Machine-learning estimates, not calculations

Task: estimate the estimated r2SCAN+rVV10 result for WN (0001)/Co$_{2}$MnSn (111).
Answer: work of separation 5.9 J m⁻²

Q: What does estimated r2SCAN+rVV10 give for Ibam Ti6Ge5(010) on Im-3m Na(100)?
A: The work of separation is 1.1 J m⁻².

Q: What does estimated r2SCAN+rVV10 give for HfGe$_{2}$ (021)/MoC (10-10)?
A: The work of separation is 2.6 J m⁻².

Q: What does estimated r2SCAN+rVV10 give for Hf (10-11)/AlInP$_{2}$ (112) [zincblende (110)] (remark: this method failed a lab check: work of separation)?
A: The work of separation is 2.6 J m⁻².

Q: What does estimated r2SCAN+rVV10 give for Hf$_{3}$AlN (001)/MgBe$_{2}$N$_{2}$ (0001) (remark: this method failed a lab check: work of separation)?
A: The work of separation is 1.2 J m⁻².

Task: estimate the estimated r2SCAN+rVV10 result for CsAu (110)/InN (11-20).
Answer: work of separation 0.7 J m⁻²

Q: What does estimated r2SCAN+rVV10 give for FeAl$_{3}$Si$_{2}$ (100)/SiSe$_{2}$ (100) (remark: this method failed a lab check: work of separation)?
A: The work of separation is 0.4 J m⁻².

Task: estimate the estimated r2SCAN+rVV10 result for PdSi (101)/CaO (100) (remark: this method failed a lab check: work of separation).
Answer: work of separation 0.7 J m⁻²

Task: estimate the estimated r2SCAN+rVV10 result for YP (100)/LaCuOS (001) (remark: this method failed a lab check: work of separation).
Answer: work of separation 1.9 J m⁻²

Q: What does estimated r2SCAN+rVV10 give for P63mc BeO(11-20) on P3121 Te(10-10)?
A: The work of separation is 0.3 J m⁻².

Task: estimate the estimated r2SCAN+rVV10 result for GdAlO$_{3}$ (110)/cubic C (111).
Answer: work of separation 1.3 J m⁻²

Q: What does estimated r2SCAN+rVV10 give for Fm-3m Ca(110) on Pa-3 PdSb2(100)?
A: The work of separation is 2 J m⁻².

Q: What does estimated r2SCAN+rVV10 give for Pd$_{13}$Te$_{3}$ (100)/CrO$_{2}$ (100)?
A: The work of separation is 1.6 J m⁻².

Q: What does estimated r2SCAN+rVV10 give for HfRu (100)/Mg$_{2}$PN$_{3}$ (100) (remark: this method failed a lab check: work of separation)?
A: The work of separation is 2.3 J m⁻².

Task: estimate the estimated r2SCAN+rVV10 result for CoPt (001)/LaCuO$_{2}$ (01-12) (remark: this method failed a lab check: work of separation).
Answer: work of separation 1.6 J m⁻²

Task: estimate the estimated r2SCAN+rVV10 result for Th (111)/Tm (10-11).
Answer: work of separation 2.3 J m⁻²